Estimated by a model fitted to DFT

We ran ML-HSE on substitutional Cd on the Ga site complexed with substitutional Lu on the Ga site in GaP and found that its E_bind for Cd_{Ga}^-1 + Lu_{Ga}^0 → (Cd_{Ga}–Lu_{Ga})^-1 (positive if bound) is 0.01 eV. When N diffusing interstitially in tetragonal SrTiO3 (I4/mcm, tetragonal) (charge state -3) is calculated with ML-predicted r²SCAN, the migration barrier is 1.6 eV. We ran ML-predicted HSE on vacancy-assisted diffusion of substitutional Cd on Y sites in rhombohedral YOF (R-3m, rhombohedral) (charge state -4) and found that its migration barrier is 2.73 eV. When vacancy-assisted diffusion of substitutional Ni on C sites in diamond-cubic C (Fd-3m, cubic) (charge state 0) is calculated with ML-HSE, the migration barrier is 7.43 eV. When substitutional Cu on the Si site complexed with substitutional S on the C site in 4H-SiC is calculated with ML-estimated HSE, the E_bind for Cu_{Si}^-3 + S_{C}^+2 → (Cu_{Si}–S_{C})^-1 (positive if bound) is 3.76 eV. When substitutional Al on the Ga site complexed with a vacancy on the Ga sublattice in CuAu-type InGaAs2 (ordered alloy phase) is calculated with ML-predicted HSE, the E_bind for n-type limit, EF = Ec (positive if bound) is -0.01 eV. We ran ML-predicted HSE on substitutional P on the Mg site complexed with Cr in an interstitial position in MgO and found that its E_bind for neutral defects (positive if bound) is 2.55 eV. When Sn diffusing interstitially in ZnSe (charge state +1) is calculated with ML-predicted r²SCAN, the migration barrier is 0.79 eV. When B on Hf's site next to a vacancy of Hf in monoclinic HfO2 (P21/c) is calculated with surrogate HSE, the E_bind for n-type limit, EF = Ec (positive if bound) is -0.28 eV. We ran ML-HSE on substitutional Ca on the Sn site complexed with substitutional S on the O site in cassiterite (SnO2) (remark: shallow levels aren't counted) and found that its Ec − ε(+5/+4) is 2.48 eV. When Mg on Zn's site next to Ti on In's site in InGaZnO4 (P2/m) (an ordered alloy) is calculated with ML-predicted HSE, the E_bind for Mg_{Zn}^0 + Ti_{In}^+1 → (Mg_{Zn}–Ti_{In})^+1 (positive if bound) is 0.04 eV. We ran estimated HSE on substitutional Mg on the Ga site complexed with C in an interstitial position in GaN and found that its E_bind for neutral defects (positive if bound) is 2.79 eV. We ran ML-HSE on substitutional Li on the Ga site complexed with K in an interstitial position in monoclinic Ga2O3 and found that its E_bind for Li_{Ga}^+1 + K_{i}^+1 → (Li_{Ga}–K_{i})^+2 (positive if bound) is 0.46 eV. When substitutional B on the Si site complexed with substitutional C on the Ge site in zincblende SiGe (ordered alloy phase) is calculated with ML-estimated HSE, the E_bind for neutral defects (positive if bound) is -0.48 eV. We ran ML-estimated HSE on Al on Hf's site next to a vacancy of O in HfZrO4 (Pc) (an ordered alloy) and found that its E_bind for Al_{Hf}^-1 + V_{O}^+2 → (Al_{Hf}–V_{O})^+1 (positive if bound) is 1.21 eV. When Mo on Zr's site next to Te on O's site in monoclinic ZrO2 (P21/c) is calculated with ML-HSE, the E_bind for Mo_{Zr}^0 + Te_{O}^0 → (Mo_{Zr}–Te_{O})^0 (positive if bound) is 0.63 eV. We ran ML-estimated HSE on Ni in an interstitial position complexed with vanadium in an interstitial position in Si and found that its E_bind for Ni_{i}^0 + vanadium_{i}^+2 → (Ni_{i}–vanadium_{i})^+2 (positive if bound) is 0.19 eV. We ran ML-estimated r²SCAN on vacancy-assisted diffusion of substitutional Re on B sites in zincblende BN (F-43m, cubic) (charge state +1) and found that its migration barrier is 4.12 eV. We ran ML-estimated r²SCAN on Si diffusing interstitially in AlAs (charge state +4) and found that its migration barrier is 1.95 eV. When substitutional Y on the In site complexed with Ni in an interstitial position in InP is calculated with ML-predicted HSE, the E_bind for Y_{In}^0 + Ni_{i}^+1 → (Y_{In}–Ni_{i})^+1 (positive if bound) is 0.13 eV. We ran ML-estimated HSE on substitutional Ba on the Ge site complexed with Cu in an interstitial position in rutile GeO2 and found that its E_bind for Ba_{Ge}^+1 + Cu_{i}^+2 → (Ba_{Ge}–Cu_{i})^+3 (positive if bound) is 0.19 eV. When Mn on Al's site next to Mn on La's site in rhombohedral LaAlO3 (R-3c) is calculated with surrogate HSE, the E_bind for Mn_{Al}^-1 + Mn_{La}^-2 → (Mn_{Al}–Mn_{La})^-3 (positive if bound) is 0.26 eV. When Ta migration by the interstitial mechanism in HfSiO4 (I41/amd) (zircon-type, charge +1) is calculated with ML-HSE, the migration barrier is 0.73 eV. When substitutional Be on the Y site complexed with Li in an interstitial position in cubic Y2O3 is calculated with ML-predicted HSE, the E_bind for Be_{Y}^-1 + Li_{i}^-1 → (Be_{Y}–Li_{i})^-2 (positive if bound) is 1.07 eV.